The numbers that follow are not calculations or measurements: all are machine-learned estimates of what the specified method would give. Some random noise has been added.

ML-HSE binding energy (positive if they attract) (between neutral defects) for Bi on Sn's site next to interstitial N in rutile SnO2 (P42/mnm): about 1.6 eV.
In this work, the association energy for neutral defects (positive = bound) for the tungsten-antimony pair (Wᵢ–Sb_O) in rhombohedral perovskite LaAlO₃ at the ML-HSE level is 4.6 eV.
The ML-HSE number for the vacancy-dopant cluster binding energy (amount by which the neutral cluster lies below all its isolated neutral parts) of a complex of one vacancy and one Si and two B on adjoining lattice sites in diamond-cubic germanium is about 0.0 eV.
This section concerns an interface between NbH₂ (relaxed from COD 9009022) and Si(110) containing interstitial platinum (remark: an idealized interface), whose interfacial segregation energy (energy at the preferred interface site, taking the semiconductor interior as zero) in ML-r²SCAN is -2.39 eV.
Estimated interfacial work of separation (both surfaces relaxed, impurity retained by the one that binds it more strongly) for the Ce(001)/Zr-terminated ZrB₂(0001) interface after the addition of carbon at 3.8 atoms per nm² (remark: this method has passed no lab check, and failed one on pairs that react) (ML-r2SCAN+rVV10): 3.24 J m-2.
The value we adopt for the ML-HSE Eb (positive if bound) for neutral defects of a complex of a substitutional Cr atom and a C interstitial defect in diamond-cubic Ge is 2.93 eV.
As for monolayer WSe₂ in which a vacancy on the W sublattice has captured the hafnium adatom, the pairing energy (isolated neutral defects minus neutral pair, positive if bound) with ML-HSE comes out at 6.2 eV.
With ML-HSE, the E_bind (energy released on pairing) for neutral defects for a pair made of a substitutional nickel atom and an iron interstitial in diamond-cubic Ge is 1.67 eV.
We consider the CuAu(101)/tetragonal zirconia-type HfO₂(101) junction incorporating 5.6 atoms/nm² of boron (remark: this method failed a lab check: a work of adhesion's change between two substrates), for which the ML-r2SCAN+rVV10 separation energy per unit area (after relaxation, impurity kept on the side that minimizes the energy) is about 1.3 J m-2.
If you need the best-site segregation energy for the N_i defect in the interfacial region of Ru (hcp)/Ge(111) (remark: an idealized interface), ML-r²SCAN gives -2.1 eV.
Result for W(110) deposited over fluorine at a dose of 3.3e14 cm^-2 on Al₂SiO₅(001) (remark: this method failed a lab check: a work of adhesion's change between two substrates), ML-r2SCAN+rVV10 level, relaxed film-substrate work of separation: 1.7 J m-2.
Within ML-r2SCAN+rVV10, the work of separation (relaxed separated slabs minus the joined interface, per unit area, with the impurity on its preferred side) for Ru(0001) bonded to Hf-terminated HfB₂(0001) with 0.89 ML of carbon in between (remark: this method has passed no lab check, and failed one on pairs that react) comes to 4.2 J m-2.
